Within ML-r2SCAN+U, the orthorhombic SiV$_2$O$_4$F$_2$(1 1 0) surface (space group #62) (from the bulk band edges) is found to have an ionization potential (IP) of 5.72 eV.
the tetragonal CaOs$_2$O$_6$(2 1 0) surface (space group #136) (from the bulk band edges) was studied in ML-r2SCAN, where its ionization potential (IP) equals 5.35 eV.
the orthorhombic AgRhSiS$_4$(0 1 1) surface (space group #74) (from the bulk band edges) was studied in ML-HSE06, where its ionization potential (IP) equals 5.65 eV.
Within ML-r2SCAN, the orthorhombic BaSr$_2$P$_6$O$_{18}$(0 1 3) surface (space group #19) (from the bulk band edges) is found to have an ionization potential (IP) of 7.95 eV.
Within ML-r2SCAN, the tetragonal Ag$_2$FeSnS$_4$(1 0 1) surface (space group #121) (from the bulk band edges) is found to have an ionization potential (IP) of 5.64 eV.
Within ML-HSE06, the tetragonal SnO$_2$(1 0 1) surface (space group #136) (from the bulk band edges) is found to have an ionization potential (IP) of 8.56 eV.
Within ML-r2SCAN+rVV10, the monoclinic LiNH$_2$(0 1 2) surface (space group #11) (from the bulk band edges) is found to have an ionization potential (IP) of 4.70 eV.
the monoclinic KHg(TeO$_4$)F(1 0 0) surface (space group #14) (from the bulk band edges) was studied in ML-HSE06, where its ionization potential (IP) equals 7.56 eV.
Within ML-HSE06, the triclinic KNaP$_6$(1 $\bar{1}$ 0) surface (space group #1) (from the bulk band edges) is found to have an ionization potential (IP) of 4.31 eV.
the HoC2O4·2H2O (1 0 0) surface (space group C2/c, No. 15) (from the bulk band edges) was studied in ML-r2SCAN+U+rVV10 (remark: 4f levels left out), where its ionization potential (IP) equals 7.09 eV.
Within ML-r2SCAN, the orthorhombic GaSbO$_4$(1 3 1) surface (space group #65) (from the bulk band edges) is found to have an ionization potential (IP) of 7.86 eV.
Within ML-r2SCAN+rVV10, the monoclinic KMgSbTe$_3$(2 1 $\bar{1}$) surface (space group #11) (from the bulk band edges) is found to have an ionization potential (IP) of 4.71 eV.
the tetragonal CaBiS$_2$F(1 1 1) surface (space group #129) (from the bulk band edges) was studied in ML-r2SCAN+rVV10, where its ionization potential (IP) equals 5.05 eV.
The (010) surface of RaSeO3 (space group P-1) (from the bulk band edges) was studied in ML-r2SCAN, where its ionization potential (IP) equals 5.97 eV.
the cubic La$_3$Y$_2$Al$_3$O$_{12}$(1 0 0) surface (space group #230) (from the bulk band edges) was studied in ML-r2SCAN, where its ionization potential (IP) equals 5.54 eV.
Within ML-HSE06, the rhombohedral CoSnO$_3$(0001) surface (space group #148) (from the bulk band edges) is found to have an ionization potential (IP) of 6.11 eV.
the orthorhombic Ca$_2$TiS$_4$(0 1 0) surface (space group #62) (from the bulk band edges) was studied in ML-r2SCAN+rVV10, where its ionization potential (IP) equals 6.08 eV.
Within ML-r2SCAN, the (10-1) surface of PbMn(VO4)2 (space group P21/m) (from the bulk band edges) is found to have an ionization potential (IP) of 6.41 eV.
Within ML-r2SCAN+rVV10, the tetragonal Ba$_4$P$_2$O(1 1 0) surface (space group #139) (from the bulk band edges) is found to have an ionization potential (IP) of 2.06 eV.
the monoclinic CoGa$_4$O$_7$(3 1 $\bar{1}$) surface (space group #15) (from the bulk band edges) was studied in ML-HSE06, where its ionization potential (IP) equals 7.55 eV.
the trigonal BaBr$_2$O$_6$(10$\bar{1}$1) surface (space group #162) (from the bulk band edges) was studied in ML-r2SCAN, where its ionization potential (IP) equals 7.23 eV.
the tetragonal Ra$_3$SiO$_5$(1 0 0) surface (space group #140) (from the bulk band edges) was studied in ML-HSE06, where its ionization potential (IP) equals 3.04 eV.
the orthorhombic Sm$_2$SnO$_5$(0 1 0) surface (space group #63) (from the bulk band edges) was studied in ML-HSE06 (remark: 4f levels left out), where its ionization potential (IP) equals 7.47 eV.
the trigonal Mg$_3$Ga$_2$SiO$_8$(01$\bar{1}$2) surface (space group #164) (from the bulk band edges) was studied in ML-r2SCAN, where its ionization potential (IP) equals 6.56 eV.
Within ML-HSE06, the trigonal NaTlGeF$_6$(0001) surface (space group #149) (from the bulk band edges) is found to have an ionization potential (IP) of 7.43 eV.
the orthorhombic Sr$_2$RhO$_5$(1 0 0) surface (space group #19) (from the bulk band edges) was studied in ML-HSE06, where its ionization potential (IP) equals 5.60 eV.
Within ML-r2SCAN+U, the (102) surface of Fe5P2IrO13 (space group P-4) (from the bulk band edges) is found to have an ionization potential (IP) of 5.93 eV.
the cubic MgZnGeO$_3$(2 1 1) surface (space group #223) (from the bulk band edges) was studied in ML-HSE06, where its ionization potential (IP) equals 6.19 eV.
Within ML-HSE06, the hexagonal Rb$_3$Rh$_2$Br$_9$(10$\bar{1}$0) surface (space group #194) (from the bulk band edges) is found to have an ionization potential (IP) of 6.35 eV.
Within ML-r2SCAN, the monoclinic Nd$_5$Ru$_2$O$_{12}$(1 0 0) surface (space group #12) (from the bulk band edges) (remark: 4f levels left out) is found to have an ionization potential (IP) of 3.03 eV.
Within ML-r2SCAN+U, the orthorhombic TlUF$_6$(1 1 0) surface (space group #20) (from the bulk band edges) is found to have an ionization potential (IP) of 7.67 eV.
the tetragonal Gd$_2$O$_2$Te(0 0 1) surface (space group #139) (from the bulk band edges) was studied in ML-HSE06, where its ionization potential (IP) equals 6.46 eV.